Task: estimate the ML-r2SCAN+rVV10 result for tetragonal GeSi2P4 [I-42m].
Answer: effective hole mass 0.44 m_e

Q: What does ML-DFT (r2SCAN) give for rhombohedral CuCoSnS4 [R-3]?
A: The effective hole mass is 1.52 m_e.

Q: What does ML-r2SCAN+rVV10 give for monoclinic N10H6O4 [P21/c]?
A: The effective hole mass is 9.0 m_e.

Q: What does ML-r2SCAN+rVV10 give for monoclinic Tl3Ga5Te6H2Se4 [C2]?
A: The effective hole mass is 0.78 m_e.

Q: What does ML-DFT (r2SCAN) give for triclinic OsSi7O16 [P1]?
A: The effective hole mass is 14.2 m_e.

Task: estimate the ML-r2SCAN+U result for rhombohedral BaZn4O8 [R-3m].
Answer: effective hole mass 2.76 m_e

Task: estimate the ML-DFT (r2SCAN) result for monoclinic Sr4SnO6 [P2/c].
Answer: effective hole mass 4.7 m_e

Q: What does ML-HSE06 with spin-orbit coupling where it matters, averaged at 300 K, over all directions give for orthorhombic Ba2CuInS4 [Pna21]?
A: The direction-averaged hole mass from HSE06 is 2.17 m_e.

Q: What does ML-r2SCAN+U give for Tl4Ni3PdO14 [Cm]?
A: The effective hole mass is 3.9 m_e.

Task: estimate the ML-r2SCAN+rVV10 result for orthorhombic InOBr [Pmmn].
Answer: effective hole mass 1.44 m_e

Q: What does ML-r2SCAN+U give for monoclinic LuY15Mo16O48 [Cm]?
A: The effective hole mass is 8.0 m_e.

Q: What does ML-DFT (r2SCAN) give for triclinic C19H15O2P [P-1]?
A: The effective hole mass is 11.4 m_e.

Task: estimate the ML-r2SCAN+rVV10 result for monoclinic AgPO3 [C2/m].
Answer: effective hole mass 3.8 m_e

Q: What does ML-r2SCAN+rVV10 give for monoclinic K2ThCl6 [P21/c]?
A: The effective hole mass is 8.7 m_e.

Q: What does ML-DFT (r2SCAN) give for trigonal RbIn2AmFe2O8 [P-3m1]?
A: The effective hole mass is 11.3 m_e.

Q: What does ML-r2SCAN+rVV10 give for triclinic Cs2Pt(TeO3)Cl2 [P-1]?
A: The effective hole mass is 7.0 m_e.